Machine-learning estimates, not calculations

* cubic diamond (C), complex of a Cu interstitial and a substitutional B dopant: estimated HSE binding energy (positive if they attract) (B_C(-1) + Cu_i(+1) → B_C–Cu_i(0)) 1.64 eV
* h-BN, complex of a Fe interstitial and a Cu interstitial: estimated HSE (remark: shallow levels aren't counted) transition level below conduction band (+1/0) 2.25 eV
* ferroelectric orthorhombic HfO<sub>2</sub>, complex of a substitutional Y impurity at the Hf site and a substitutional Lu impurity at the Hf site: estimated HSE (remark: shallow levels aren't counted) transition level above valence band (+1/0) 0.48 eV
* zinc-blende CdTe (space group F-43m, no. 216), S hopping between interstitial positions, neutral charge state: ML-predicted r²SCAN migration barrier 0.59 eV
* α-OSn, complex of a F interstitial and a substitutional Te impurity at the O site: ML-estimated HSE binding energy (positive if they attract) (Te_O(0) + F_i(+1) → Te_O–F_i(+1)) 0.42 eV
* tetragonal HfO<sub>4</sub>Si (space group I4<sub>1</sub>/amd, no. 141), complex of a substitutional P impurity at the Hf site and a substitutional Mg impurity at the Hf site: ML-estimated HSE binding energy (positive if they attract) (Mg_Hf(-1) + P_Hf(+1) → Mg_Hf–P_Hf(0)) 0.81 eV
* Ge-I, complex of a Cr interstitial and a substitutional Pt dopant: ML-estimated HSE binding energy (positive if they attract) (Pt_Ge(-1) + Cr_i(+1) → Pt_Ge–Cr_i(0)) 1.31 eV
* wurtzite OZn, complex of a substitutional Ca impurity at the Zn site and a substitutional C impurity at the O site: ML-estimated HSE binding energy (positive if they attract) (C_O(+4) + Ca_Zn(0) → C_O–Ca_Zn(+4)) 0.52 eV
* monoclinic GaInO<sub>4</sub>Zn (space group P2/m, no. 10), complex of a substitutional W impurity at the In site and a substitutional Sr impurity at the Zn site, alloy in an ordered configuration: ML-predicted HSE (remark: shallow levels aren't counted) transition level above valence band (+3/+2) 2.07 eV
* beta-Ga2O3 (space group C2/m), Cl on O's site next to K on Ga's site: ML-estimated HSE binding energy (positive if they attract) (between neutral defects) 3.75 eV
* Si-I, complex of a Li interstitial and a substitutional Ag dopant: ML-HSE (remark: shallow levels aren't counted) transition level above valence band (-1/-2) 1.12 eV
* cubic In<sub>2</sub>O<sub>3</sub>, complex of a substitutional Ti impurity at the In site and a substitutional N impurity at the O site: estimated HSE binding energy (positive if they attract) (Fermi level at the conduction band's bottom) 0.55 eV
* CuAu-I ordered InGaAs2 (space group P-4m2), Si on In's site next to W on Ga's site, an ordered alloy: surrogate HSE binding energy (positive if they attract) (between neutral defects) -0.27 eV
* bixbyite O<sub>3</sub>Sc<sub>2</sub>, complex of a Co interstitial and a substitutional Na impurity at the Sc site: ML-predicted HSE (remark: shallow levels aren't counted) transition level above valence band (-1/-2) 5.29 eV
* rutile O<sub>2</sub>Ti, complex of a N interstitial and a K interstitial: ML-HSE binding energy (positive if they attract) (K_i(+1) + N_i(-1) → K_i–N_i(0)) 0.26 eV
* α-Al<sub>2</sub>O<sub>3</sub> (space group R-3c, no. 167), complex of a Be interstitial and a substitutional Ta impurity at the Al site: ML-HSE (remark: shallow levels aren't counted) transition level above valence band (+3/+2) 4.29 eV
* 2H-MoS2 (space group P63/mmc), Ag on Mo's site next to W on Mo's site: surrogate HSE (remark: shallow levels aren't counted) transition level above valence band (-1/-2) 0.86 eV
* 4H-CSi, complex of a Cr interstitial and a substitutional F impurity at the C site: ML-predicted HSE binding energy (positive if they attract) (Fermi level at mid-gap) 1.08 eV
* tetragonal GeO<sub>2</sub>, complex of a substitutional Fe impurity at the Ge site and a substitutional As impurity at the O site: ML-estimated HSE binding energy (positive if they attract) (As_O(-1) + Fe_Ge(-1) → As_O–Fe_Ge(-2)) -0.32 eV
* wurtzite GaN, complex of a substitutional Li impurity at the Ga site and a substitutional As impurity at the Ga site: ML-estimated HSE binding energy (positive if they attract) (As_Ga(+2) + Li_Ga(-1) → As_Ga–Li_Ga(+1)) 1.41 eV
* rutile O<sub>2</sub>Sn (space group P4<sub>2</sub>/mnm, no. 136), Pt hopping between interstitial positions, 1+ charge state: ML-predicted r²SCAN migration barrier 0.72 eV
* rock-salt MgO (space group Fm-3m, no. 225), He hopping between interstitial positions, 2+ charge state: surrogate r²SCAN migration barrier 1.12 eV
* sinoite (N<sub>2</sub>OSi<sub>2</sub>), complex of a substitutional Ti impurity at the Si site and a substitutional C impurity at the N site: ML-predicted HSE binding energy (positive if they attract) (C_N(-1) + Ti_Si(-2) → C_N–Ti_Si(-3)) -1.59 eV
* Cu (space group Fm-3m), Y migration by the vacancy mechanism, fcc, on Cu's site, paired with a vacancy of Cu: estimated r²SCAN migration barrier 1.03 eV
* α-quartz SiO2 (space group P3221), Cu on Si's site next to Zn on Si's site: estimated HSE (remark: shallow levels aren't counted) transition level above valence band (-1/-2) 2.98 eV
* m-O<sub>2</sub>Zr, complex of a substitutional Y impurity at the Zr site and a substitutional S impurity at the O site: estimated HSE (remark: shallow levels aren't counted) transition level above valence band (+3/+1) 1.62 eV
* tetragonal O<sub>3</sub>SrTi, complex of a Ni interstitial and a substitutional Be impurity at the Sr site: ML-predicted HSE (remark: shallow levels aren't counted) transition level above valence band (0/-1) 3.34 eV
* hexagonal La<sub>2</sub>O<sub>3</sub>, complex of an O vacancy and a substitutional Zn impurity at the La site: ML-HSE (remark: shallow levels aren't counted) transition level above valence band (+2/+1) 0.75 eV
* zinc-blende AsGa, complex of a Cr interstitial and a substitutional O impurity at the As site: ML-estimated HSE binding energy (positive if they attract) (O_As(-1) + Cr_i(+1) → O_As–Cr_i(0)) 1.15 eV
* beta-N<sub>4</sub>Si<sub>3</sub>, complex of a Fe interstitial and a substitutional Ga impurity at the Si site: surrogate HSE (remark: shallow levels aren't counted) transition level above valence band (+2/+1) 0.47 eV
* zircon-type O<sub>4</sub>SiZr (space group I4<sub>1</sub>/amd, no. 141), Te hopping between interstitial positions, neutral charge state: ML-r²SCAN migration barrier 0.31 eV
* monoclinic ordered Hf<sub>0.5</sub>Zr<sub>0.5</sub>O<sub>2</sub> (space group Pc, no. 7), complex of a H interstitial and a substitutional B impurity at the Hf site, alloy in an ordered configuration: estimated HSE (remark: shallow levels aren't counted) transition level above valence band (+1/0) 0.77 eV